Neural-network predictions for real and hypothetical materials:

palladium(II) sulfide (PdS) in P4$_2$/mmc, No. 131, point defect Pd$_\text{i}$ / ML-HSE (remark: further charges may be stable) / donor level (0/+1) above E$_v$ 0.92 eV
orthorhombic tungsten(VI) oxide in Pbcn, No. 60, point defect F$_\text{O}$ / ML-HSE (remark: further charges may be stable) / donor level (0/+1) above E$_v$ 2.87 eV